compound, space group, theory, remark, minimum lattice thermal conductivity [W/(m K)]
Th2Fe2Ge2C, C2/m, ML-DFT (r2SCAN), "probably metallic, and in good metals electrons carry most of the heat", 0.766
VAlPtIr, Pmmm, ML-DFT (r2SCAN), "probably metallic, and in good metals electrons carry most of the heat", 1.09